Learned estimates of DFT results for materials that may not exist

Q: What does ML-r²SCAN+U+rVV10 give for Rb3FeNiCl7 (P-1)?
A: The formation energy from the elements is -1.7 eV atom⁻¹.

Task: estimate the ML-r²SCAN+rVV10 with HSE06 band edges result for SnSe monolayer contacted by Hf(10-10) (remark: this method failed a lab check).
Answer: electron injection barrier 0.7 eV

Q: What does ML-r²SCAN give for Zn2Ge2SbP3 (201) (C2)?
A: The surface energy σ is 0.8 J m-2.

Q: What does ML-HSE give for Bi3GaO6 (P21/c)?
A: The estimated band-gap energy is 3.3 eV.

Q: What does ML-HSE give for interstitial Se (Se_i) in PtSnSe4 (C2/m) (remark: further charges may be stable)?
A: The transition level ε(+1/0) measured from the VBM is 0.3 eV.

Q: What does ML-r²SCAN+U give for BaFe(CO3)2 (P-1)?
A: The formation energy from the elements is -2.1 eV atom⁻¹.

Task: estimate the ML-r²SCAN+U result for Sr2UZrO6 (011) (P2_1/c) (from the bulk band edges).
Answer: VBM depth below vacuum 2.7 eV

Task: estimate the ML-r²SCAN0 result for α-Li2O.
Answer: optical dielectric constant 2.6

Q: What does ML-r²SCAN give for amorphous Ti72Ta20Ge8 oxide (remark: a learned potential made the glass)?
A: The static relative permittivity is 25.

Q: What does ML-r²SCAN+rVV10 with HSE06 band edges give for Fm-3m BaO(100) on I4/mmm RbAgO(110), fit 2?
A: The band offset VBM(BaO) − VBM(RbAgO) is 0.7 eV.

Q: What does ML-r²SCAN+rVV10 give for AuInSe2 (P4_2/m)?
A: The mh* is 0.9 mₑ.

Q: What does ML-r²SCAN+U and HSE06 give for NiAlW2O8 (P1)?
A: The optical dielectric constant is 5.3.

Task: estimate the ML-r²SCAN+rVV10 result for the (0001) surface of Al2Zn2SeS4 (P-3m1) (from the bulk band edges).
Answer: VBM depth below vacuum 4.7 eV

Task: estimate the ML-r²SCAN+rVV10 result for amorphous In67Ga18Bi10Zn5 oxide (remark: a learned potential made the glass).
Answer: density 6.8 g/cm³

Task: estimate the ML-r²SCAN+rVV10 result for C15H12AuNO2 (P-1).
Answer: conduction-band effective mass 5 mₑ

Q: What does ML-r²SCAN give for YbBi2O4I (P4/mmm)?
A: The conduction-band effective mass is 27 mₑ.